Approximate values: calculated results with some random noise added.

With exchange and correlation described by approximate DFT-r2SCAN, the transition level above valence band (+2/0) for a Sn_Ga-Ge_Ga pair in monoclinic gallium sesquioxide (remark: at or just beyond a band edge in HSE06) is 3.4 eV.
At the approximate DFT-HSE06 level, the transition level above valence band (0/-1) for a Mg_B-Mg_B pair in c-boron nitride is 0.15 eV.
Result for a N_Ge-B_Ge pair in Ge (germanium), approximate DFT-r2SCAN level, transition level above valence band (-1/-3): 0.14 eV.
Within the approximate PBE0 approximation, the transition level above valence band (+4/+3) for a Fᵢ-C_O pair in m-hafnium(IV) oxide (remark: C_O–F_i(+4) can rearrange into a lower defect; C_O–F_i(+3) can rearrange into a lower defect; C_O–F_i can rearrange into a lower defect) takes the value 2.74 eV.
Checked the approximate DFT-HSE06 transition level above valence band (-1/-2) for a B_Be-B_Be pair in wurtzite beryllium monoxide (P6₃mc, #186) and got 7.68 eV.
Estimated transition level above valence band (+1/-1) for a Naᵢ-Hf_Si pair in alpha-quartz silicon(IV) oxide (remark: the host may rearrange around Hf_Si–Na_i(-1)) (approximate PBE0): about 6.41 eV.
What does approximate PBE0 give for the transition level above valence band (+3/+2) of an Oᵢ-Hᵢ pair in sapphire (aluminum(III) oxide) (remark: the host may rearrange around H_i–O_i(+3))? 0.23 eV.
For the transition level above valence band (+3/0) for N on O's site next to interstitial F in monoclinic ZrO2 (P21/c) (remark: N_O–F_i(+3) can rearrange into a lower defect; the host may rearrange around N_O–F_i(+3); N_O–F_i(0) can rearrange into a lower defect; N_O–F_i can rearrange into a lower defect), the approximate PBE0 value is about 2.21 eV.
